# ML estimates for real and hypothetical materials

Task: estimate the ML-r²SCAN+rVV10 result for Ag2SnGeTe4 [Fmm2, orthorhombic].
Answer: ΔEf -0.07 eV/atom

Task: estimate the ML-DFT (r2SCAN) result for a (100)-oriented Ta6Ga2Ge9As surface [C2, monoclinic].
Answer: WF 4.42 eV

Task: estimate the ML-r²SCAN+rVV10 with HSE06 band edges result for the MoP(10-10) (P-6m2)/CaPtO3(010) (Cmcm) interface (remark: this method failed a lab check).
Answer: electron Schottky barrier 1.47 eV

Task: estimate the ML-DFT (r2SCAN) result for the (11-1) surface of ThZr2F12 [C2/m] (from the bulk band edges).
Answer: ionization energy 10.55 eV

Q: What does ML-DFT (r2SCAN) give for Sr8Ga3Se3 [I422, tetragonal]?
A: The predicted energy gap is 0.00 eV.

Task: estimate the ML-DFT (r2SCAN) result for Zn3O2 [R-3, rhombohedral].
Answer: Drude plasma energy ħΩ_p 2.15 eV

Q: What does ML-r²SCAN with hybrid band edges give for amorphous Sr0.6Si0.4O1.4 on GaN (remark: a learned potential made the glass; this method failed a lab check)?
A: The electron injection barrier is 2.27 eV.

Q: What does ML-DFT (r2SCAN) give for Na3AgCe2S6 [C2/m, monoclinic]?
A: The electron effective mass m* is 38 m₀.

Q: What does ML-hybrid DFT (HSE06) give for a Ge-on-As substitution (Ge_As) in CdZr(AsO4)2 [C2/m, monoclinic] (remark: further charges may be stable)?
A: The (0/1-) thermodynamic transition level above the valence band edge is 0.99 eV.

Task: estimate the ML-DFT (r2SCAN) result for amorphous Si21In17Sb62 (remark: a learned potential made the glass).
Answer: static dielectric constant ε0 28.7

Q: What does ML-DFT (r2SCAN) give for a (20-1)-oriented Cd(H2PO2)2 surface [C2/c, monoclinic] (from the bulk band edges)?
A: The ionization energy is 7.22 eV.

Q: What does ML-r²SCAN+U and HSE06 give for Cu2Ni(SeO4)2·2H2O [P-1, triclinic]?
A: The static relative permittivity is 6.9.

Task: estimate the ML-HSE06 + spin-orbit coupling result for the interface of In0.25Al0.75As with Al0.8125Ga0.1875As grown on GaAs(001) (remark: this method failed a lab check).
Answer: ΔEv (In0.25Al0.75As relative to Al0.8125Ga0.1875As) 0.14 eV

Q: What does ML-DFT (r2SCAN) give for Ga and Rh on each other's sites in Nd3Ga2RhO9 [Cm] (charge: 0)?
A: The antisite pair formation energy (nearby sites) is -0.14 eV.

Task: estimate the ML-r²SCAN+rVV10 result for a (101)-oriented TlCu3ZnS3 surface [Pmm2, orthorhombic].
Answer: ionization energy 4.54 eV

Task: estimate the ML-DFT (r2SCAN) result for K3MgCd2F9 [P-3m1, trigonal].
Answer: electron effective mass m* 0.55 m₀

Task: estimate the ML-DFT (r2SCAN) result for Cu5Hf4 [C2/m, monoclinic].
Answer: bulk modulus B0 140 GPa

Task: estimate the ML-DFT (r2SCAN) result for ScCo2Ge2 [I4/mmm, tetragonal] (remark: without LO-TO splitting).
Answer: top zone-centre optical mode 322 cm^-1

Q: What does ML-hybrid DFT (HSE06) give for a C-on-Se substitution (C_Se) in CaSe [Fm-3m, cubic] (remark: further charges may be stable)?
A: The (0/1-) thermodynamic transition level above the valence band edge is 1.71 eV.

Task: estimate the ML-DFT (r2SCAN) result for Sc12NiPdPt5Au5 [P3m1, trigonal].
Answer: bulk modulus B0 122 GPa

Q: What does ML-r²SCAN+rVV10 with HSE06 band edges give for VN(100)/single-layer MoSi2N4 (remark: this method failed a lab check)?
A: The electron Schottky barrier is 0.17 eV.

Task: estimate the ML-DFT (r2SCAN) result for IrSiS [P21, monoclinic] (remark: without LO-TO splitting).
Answer: top zone-centre optical mode 533 cm^-1

Task: estimate the ML-r²SCAN+rVV10 with HSE06 band edges result for the SrNiF6(10-10) (R-3m)/ZnCN2(110) (I-42d) heterojunction.
Answer: ΔEv (SrNiF6 relative to ZnCN2) -2.82 eV

Q: What does ML-DFT (r2SCAN) give for the neutral O vacancy (V_O) in Sr3Zr2O7 [I4/mmm, tetragonal] (under oxygen-rich conditions)?
A: The E_form is 6.51 eV.